AgGaO₂ (space group C2/c)
functional: ML-HSE
high-frequency dielectric constant: 4.7

As₂CaO₆ (space group C2/m), neutral V(O), O-rich
functional: ML-r²SCAN
defect formation enthalpy ΔH_f: 3.7 eV

Mg₄O₆Pt(11-20) surface (space group R-3c)
functional: ML-r²SCAN+rVV10
IP: 4.9 eV

AsFe₂Ge₂ (space group P4/mbm)
functional: ML-r²SCAN+rVV10
modulus of rigidity (G): 62 GPa

Zr4AgAu3 (space group P4mm), (001) surface
functional: ML-r²SCAN
DFT-r2SCAN adsorption energy of atomic sulfur: -2.1 eV

CaSn₃ contact to β-Ga₂O₃(100)
functional: ML-r²SCAN
interfacial energy per unit area (γ_int): -1.7 J m-2

AuCo₂Ti₃(312) surface (space group P4/mmm)
functional: an ML model of the study of adsorption in HSE06+D4 (starting from r²SCAN's structures)
adsorption energy of hydrogen from HSE06 with the D4 dispersion correction: -1.1 eV

α-W, Pd in dilute solid solution
functional: ML-r²SCAN
dissolution energy from the elemental solute: 1.5 eV

Al0.4375Ga0.5625As0.6875P0.3125/ZnSe on AlAs(001)
functional: ML-HSE06 + spin-orbit coupling
remark: this method failed a lab check
CBM of the second layer relative to the first layer: -0.2 eV

CrNaO₉Pb₂V₂ (space group R-3)
functional: ML-r²SCAN+U
K_0: 76 GPa

amorphous Si70Ni17Al13 oxide
functional: ML-r²SCAN+rVV10
remark: a learned potential made the glass
Young modulus: 71 GPa

a-HfLuOxNy (Hf:Lu = 63:37, O:N = 67:33)
functional: ML-r²SCAN+rVV10
remark: a learned potential made the glass
ΔE_form: -3.1 eV atom⁻¹

Cu8Fe12Se25(Se2) (space group R3m)
functional: ML-GW (G0W0 from r²SCAN)
estimated E_g: 0.1 eV

Fe₂MnMoO₆ (space group P1)
functional: ML-r²SCAN+U
E_form: -1.8 eV atom⁻¹

Fe₀.₄₅Cr₀.₃₄W₀.₂₁ amorphous alloy
functional: ML-r²SCAN
remark: a learned potential made the glass
density ρ: 10.4 g/cc

Ge₃S₉Sc₄Se₅Te₄ (space group P2₁)
functional: ML-r²SCAN+rVV10
isotopically pure average lattice thermal conductivity at room temperature (r2SCAN, BTE): 1.7 W/(m K)

GaBP2 (space group I-42d), temperature: 300
functional: ML-r²SCAN
isotopically pure average lattice thermal conductivity at room temperature (r2SCAN, BTE): 76 W/(m K)

BaCa₆Sr₅ (space group C2/m)
functional: ML-r²SCAN
estimated E_g: 0.0 eV

AgMg₃Pt (space group Cm)
functional: ML-r²SCAN
E_form: -0.5 eV atom⁻¹

K₂O₇Si₂Zr(1-12) surface (space group P-1)
functional: ML-r²SCAN
IP: 5.4 eV

Ag16Zn8MoSn7Se24S8 (space group P1)
functional: ML-HSE
estimated E_g: 0.9 eV

Rb4SnBr6 (space group R-3c)
functional: ML-r²SCAN+rVV10
hole mass: 6 m0

Y₃Zn₁₁ (space group Immm)
functional: ML-r²SCAN
remark: without LO-TO splitting
maximum zone-center phonon frequency (no LO-TO splitting): 227 cm⁻¹

In₀.₁₈₇₅Ga₀.₈₁₂₅As₀.₆₂₅P₀.₃₇₅/AlAs₁₋ₓPₓ (x = 0.6875) heterojunction, strained to GaAs (001)
functional: ML-HSE06 + spin-orbit coupling
remark: this method failed a lab check
CBM of the second layer relative to the first layer: -0.2 eV

OTeZn₂(100) surface (space group I-42d), from the bulk band edges
functional: ML-r²SCAN
IP: 5.2 eV

SrF₂(110)/orthorhombic perovskite BaTiO₃(010) stack, coincidence cell 2
functional: ML-r²SCAN+rVV10 with HSE06 band edges
VBM of the film relative to the substrate: -3.1 eV

GaFe3F11 (space group I4/mmm)
functional: ML-r²SCAN+U
hole mass: 17 m0

LaCu₂ contact to AlGaAs₂(110)
functional: ML-r²SCAN with HSE06 band edges
remark: this method failed a lab check
φ_Bn: 0.8 eV

MgSrS2 (space group Pa-3)
functional: ML-r²SCAN
remark: without LO-TO splitting
maximum zone-center phonon frequency (no LO-TO splitting): 368 cm⁻¹

GaO₃Y (space group R-3c), Ga–Y antisite pair, charge: 0
functional: ML-r²SCAN
ΔE for site exchange of a nearby atom pair: 2.5 eV

AlCdSSb (space group Pna2₁)
functional: ML-r²SCAN and r²SCAN+rVV10
high-frequency dielectric constant: 7.7

Bi(0001) on Hf-ended SrHfO3(010) (orthorhombic perovskite structure)
functional: ML-r²SCAN+rVV10 with HSE06 band edges
φ_Bn: 3.1 eV